Neural-network predictions (not calculations):

InxAl1−xAs (x = 0.4375)/In0.125Al0.8125Ga0.0625As0.5625Sb0.4375 heterojunction on a (001) InAs substrate by ML-HSE06+SOC (remark: this method failed a lab check) -> electron barrier from the first layer into the second 0.44 eV
Zn0.6875Cd0.3125Se/Zn0.8125Cd0.0625Mg0.125Se on MgS0.4375Se0.5625(001) by ML-HSE06+SOC (remark: this method failed a lab check) -> electron barrier from the first layer into the second 0.26 eV
InxGa1−xAs (x = 0.4375)/InxAl1−xAs (x = 0.3125) heterojunction on a (001) InP substrate by ML-HSE06+SOC (remark: this method failed a lab check) -> electron barrier from the first layer into the second 0.77 eV
In0.0625Al0.6875Ga0.25N/AlxGa1−xN (x = 0.9375) heterojunction on a (0001) Al0.25Ga0.75N substrate by ML-HSE06+SOC (remark: this method failed a lab check) -> electron barrier from the first layer into the second 0.66 eV
CdS0.0625Te0.9375/In0.125Ga0.875Sb on CdTe(001) by ML-HSE06+SOC (remark: this method failed a lab check) -> electron barrier from the first layer into the second -0.36 eV
In0.3125Al0.6875As0.125P0.875/Al0.625Ga0.375As0.5Sb0.5 on InP(001) by ML-HSE06+SOC (remark: this method failed a lab check) -> electron barrier from the first layer into the second 0.53 eV
MgS1−xSex (x = 0.125)/In0.8125Al0.1875As0.75P0.25 heterojunction on a (110) In0.3125Ga0.6875As substrate by ML-HSE06+SOC (remark: this method failed a lab check) -> electron barrier from the first layer into the second -0.70 eV
indium phosphide/InxGa1−xP (x = 0.3125) heterojunction on a (110) InAs substrate by ML-HSE06+SOC (remark: this method failed a lab check) -> electron barrier from the first layer into the second -0.05 eV
HgxZn1−xS (x = 0.4375)/HgxMg1−xSe (x = 0.4375) heterojunction on a (001) Cd0.375Mg0.625Se substrate by ML-HSE06+SOC (remark: this method failed a lab check) -> electron barrier from the first layer into the second 0.19 eV
ZnSe/In0.5Ga0.5As on AlAs0.875Sb0.125(110) by ML-HSE06+SOC (remark: this method failed a lab check) -> electron barrier from the first layer into the second -0.35 eV
In0.25Al0.75As/In0.3125Al0.25Ga0.4375As on InP(110) by ML-HSE06+SOC (remark: this method failed a lab check) -> electron barrier from the first layer into the second -0.52 eV
Si1−xGex (x = 0.03125)/Si1−xGex (x = 0.4375) heterojunction on a (001) Ge substrate by ML-HSE06+SOC (remark: this method failed a lab check) -> electron barrier from the first layer into the second 0.35 eV
AlAs0.0625P0.9375/MgS0.875Se0.125 on GaP(001) by ML-HSE06+SOC (remark: this method failed a lab check) -> electron barrier from the first layer into the second 0.48 eV
GaAs1−xPx (x = 0.125)/Hg0.125Zn0.875S0.0625Se0.9375 heterojunction on a (001) GaAs0.3125Sb0.6875 substrate by ML-HSE06+SOC (remark: this method failed a lab check) -> electron barrier from the first layer into the second 0.12 eV
AlP1−xSbx (x = 0.9375)/AlAs1−xSbx (x = 0.875) heterojunction on a (001) InP substrate by ML-HSE06+SOC (remark: this method failed a lab check) -> electron barrier from the first layer into the second 0.01 eV
silicon/Si1−xGex (x = 0.53125) heterojunction on a (001) MgS0.75Te0.25 substrate by ML-HSE06+SOC (remark: this method failed a lab check) -> electron barrier from the first layer into the second 0.39 eV